Learned estimates of DFT results for known or invented materials (not calculations):

[ML-DFT (r2SCAN)] monoclinic K3Co(CN)6: static εr = 4.89
[ML-r²SCAN+U and HSE06] K6Na3Al2BO9 in P-1: static εr = 7.7